# Values estimated by a neural network for possibly hypothetical materials (not simulated directly)

Calculations on Bi$_{3}$H$_{18}$C$_{3}$N$_{6}$O$_{4}$ (Cc, No. 9) with ML-r2SCAN yield a mean linear CTE at 300 K of 19.2 ×10⁻⁶ K⁻¹.

Calculations on LiHfBi (P2$_{1}$/m, No. 11) with ML-r2SCAN, quasi-harmonic to first order yield an α$_{V}$/3 at 300 K (r2SCAN) of 16.0 ×10⁻⁶ K⁻¹.

Calculations on Mn$_{2}$FeNi$_{3}$S$_{6}$ (C2, No. 5) with ML-r2SCAN yield a mean linear CTE at 300 K of 8.8 ×10⁻⁶ K⁻¹.

Calculations on V$_{2}$MoCr$_{3}$ (Pmn2$_{1}$, No. 31) with ML-r2SCAN yield a mean linear CTE at 300 K of 8.3 ×10⁻⁶ K⁻¹.

Calculations on SeO$_{3}$ (selenium(VI) oxide) (R-3c, No. 167) with ML-r2SCAN yield a mean linear CTE at 300 K of 11.0 ×10⁻⁶ K⁻¹.

Calculations on Ga2TeSe2 (I41md) with ML-r2SCAN+rVV10 yield a mean linear CTE at 300 K of 9.5 ×10⁻⁶ K⁻¹.

Calculations on TaNiSn (F-43m) with ML-r2SCAN yield a mean linear CTE at 300 K of 8.8 ×10⁻⁶ K⁻¹.

With ML-r2SCAN, we obtain for ZnCdGe2N4 (I-4) a mean linear CTE at 300 K of 4.4 ×10⁻⁶ K⁻¹.